Estimated by a model fitted to DFT

| formula | method | remark | interfacial work of separation [J/m²] |
|---|---|---|---|
| P-3m1 CaZn2As2(10-11) on R-3 CaSnO3(01-12) | estimated r2SCAN+rVV10 | - | 0.95 |
| CdI2-type PdTe2(0001) on B2 HoHg(110) | estimated r2SCAN+rVV10 | - | 1.92 |
| cubic ScPd3(100) on hexagonal Zr5Ge3(10-10) | estimated r2SCAN+rVV10 | - | 4.03 |
| orthorhombic Nb5B6(010) on tetragonal BaTiO3(100) | estimated r2SCAN+rVV10 | this method failed a lab check: work of separation | 2.98 |
| oP10-CrB4(100) on tetragonal Ca2ZnN2(001) | estimated r2SCAN+rVV10 | this method failed a lab check: work of separation | 2.51 |
| P63/mmc V2AlC(0001) on I-42d AgAlTe2(110) | estimated r2SCAN+rVV10 | this method failed a lab check: work of separation | 2.44 |
| cubic AgSbF6(100) on tetragonal Sr4As2O(001) | estimated r2SCAN+rVV10 | - | 1.55 |
| tetragonal TaRu(101) on trigonal GeO2(10-11) | estimated r2SCAN+rVV10 | this method failed a lab check: work of separation | 2.79 |
| 3C-Ag(111) on cubic FeCo(110) | estimated r2SCAN+rVV10 | - | 2.85 |
| NaCl-type PaAs(100) on rutile-type RuO2(100) | estimated r2SCAN+rVV10 | - | 4.3 |
| face-centered cubic Pd(100) on orthorhombic Sr2In2O5(100) | estimated r2SCAN+rVV10 | this method failed a lab check: work of separation | 1.82 |
| cubic HfRu(100) on α-Co2Si(001) | estimated r2SCAN+rVV10 | - | 4.73 |